Surrogate-model predictions

[surrogate HSE06] SiC (space group F-43m), S migration by the vacancy mechanism, 3C, on C's site, paired with a vacancy of C, charge 0: long-range migration barrier = 4.17 eV